{"compound": "ZnBe3Te4", "space_group": "#26", "system": "(110) surface plane", "method": "ML-r2SCAN", "surface energy σ [J/m²]": 0.3}
{"compound": "BL CoC3NH4I", "method": "ML-r²SCAN+rVV10", "remark": "this method failed a lab check", "work of separation [J/m²]": 0.23}
{"compound": "Y3ScIn4Te12", "space_group": "#2", "method": "ML-r2SCAN", "bulk modulus B [GPa]": 25}
{"compound": "BaMg2Bi2(0001) on BaTiSi3O9(0001)", "method": "ML-r²SCAN+rVV10 with HSE06 band edges", "valence band offset (BaMg2Bi2 relative to BaTiSi3O9) [eV]": 4.2}
{"compound": "Ti2SnIn3", "space_group": "#51", "system": "(001) surface plane", "method": "ML-r2SCAN", "surface energy σ [J/m²]": 0.8}
{"compound": "CsF(100) on tetragonal GeO2(100)", "method": "ML-r²SCAN+rVV10 with HSE06 band edges", "valence band offset (CsF relative to GeO2) [eV]": 2.2}
{"compound": "Sr3AlN3", "space_group": "#14", "system": "(100) surface plane", "method": "an ML model of the study of adsorption in HSE06+D4 (starting from r²SCAN+rVV10's structures)", "adsorption energy of sulfur from HSE06 with the D4 dispersion correction [eV]": -2.4}
{"compound": "TaGa2", "space_group": "#62", "system": "(210) surface plane", "method": "ML-r2SCAN", "work function φ [eV]": 4.5}
{"compound": "K(110)/polar orthorhombic hafnia-structured ZrO2(210)", "method": "ML-r²SCAN+rVV10 with HSE06 band edges", "n-type SBH [eV]": 0.8}
{"compound": "GaTaRh2Bi2", "space_group": "Pmn21", "method": "ML-r2SCAN", "hole effective mass [m0]": 0.6}
{"compound": "Sc3Zn3N", "space_group": "#227", "method": "ML-r2SCAN", "enthalpy of formation [eV per atom]": -0.9}
{"compound": "amorphous Sc0.8In0.2O1.5–GaN interface", "method": "ML-r²SCAN with hybrid band edges", "remark": "a learned potential made the glass; this method failed a lab check", "CBO (Sc0.8In0.2O1.5 relative to GaN) [eV]": 0.7}